# Properties predicted by machine learning for known or invented materials

Crystal, Space group, Functional, Remark, Result
Rb3BP2, C2/c, ML-r2SCAN meta-GGA, -, hole eff. mass 2.62 mₑ
Cr3Te, I-4, ML-r2SCAN meta-GGA, -, compression modulus 56 GPa
Au(111) contact to 1L SnO, -, ML-r²SCAN+rVV10 with HSE06 band edges, this method failed a lab check, n-type Schottky barrier height 1.49 eV
MoS3, Pnma, ML-r²SCAN+rVV10, without LO-TO splitting, highest phonon wavenumber at q = 0 (without LO–TO splitting) 536 cm^-1
In(101) bonded to Ti-terminated Ti2AlN(0001), -, ML-r²SCAN+rVV10, this method failed a lab check, separation work 3.18 J/m²
ZnPtF6, R-3, ML-r²SCAN+U, without LO-TO splitting, highest phonon wavenumber at q = 0 (without LO–TO splitting) 617 cm^-1
Li5NbO5, Ccce, ML-r2SCAN meta-GGA, -, hole eff. mass 2.38 mₑ
β-Al1.25In0.5Ga0.25O3/β-Al0.75In0.25GaO3 on β-Ga2O3(001), -, an ML model of a dielectric-dependent hybrid + spin-orbit coupling, this method failed a lab check, band offset VBM(β-Al1.25In0.5Ga0.25O3) − VBM(β-Al0.75In0.25GaO3) -0.08 eV
film of Im-3m Cr(100) on P6_3/mmc Pt2B(0001), -, ML-r²SCAN+rVV10, this method failed a lab check, ideal work of separation (W_sep) 3.61 J/m²
Ra4MnF10, I4/m, ML-r²SCAN+U, without LO-TO splitting, highest phonon wavenumber at q = 0 (without LO–TO splitting) 328 cm^-1
amorphous In2O3 in contact with 3C-SiC, -, ML-r²SCAN with hybrid band edges, a learned potential made the glass; this method failed a lab check, "conduction band offset (CBO, In2O3 minus 3C-SiC) -1.42 eV"
film of Cmcm SrSn(010) on I4_1/a BaWO4(001), -, ML-r²SCAN+rVV10, this method failed a lab check, ideal work of separation (W_sep) 0.62 J/m²
Rh(001) bonded to HfC(110), -, ML-r²SCAN+rVV10, this method failed a lab check, separation work 5.24 J/m²
(105) RbSb2Sn2 surface, I4/mmm, ML-r²SCAN+rVV10, -, work function φ 3.62 eV
(10-11) NdHf2N3 surface, P-3m1, ML-RPBE, -, adsorption energy of atomic nitrogen at the GGA-RPBE level -0.01 eV
AuInO2, R-3m, ML-r2SCAN meta-GGA, -, E_form -1.14 eV per atom